Q: What does ML-r2SCAN+rVV10 give for LiIn2SbTe2 (R-3)?
A: The mean electron effective mass is 0.129 electron masses.

Task: estimate the ML-r2SCAN with HSE06's shift result for a-Ta<sub>2</sub>O<sub>5</sub>-La<sub>2</sub>O<sub>3</sub>-HfO<sub>2</sub> (34.2 mol% La<sub>2</sub>O<sub>3</sub> and 24.6 mol% HfO<sub>2</sub>, balance Ta<sub>2</sub>O<sub>5</sub>) (remark: a learned potential made the glass; this method failed a lab check).
Answer: estimated Tauc gap 5.04 eV